## Pd8InBi2 (C2/m)
ML-r²SCAN results
reflectance (650 nm): 63 %

## Pd6Y5Cu (Cmmm)
ML-r²SCAN results
reflectance (650 nm): 60 %

## Sc2Zr3ZnSb3 (Cm)
ML-r²SCAN+rVV10 results
reflectance (650 nm): 47 %

## La8P3Se4S (R-3m)
ML-r²SCAN+rVV10 results
reflectance (650 nm): 9 %